Surrogate-model predictions

At the surrogate r2SCAN+rVV10 level, cubic GaN (111)B with a CdZnTe2 (100) [zincblende (110)] overlayer shows a work of separation (WoS) of 1.04 J/m^2.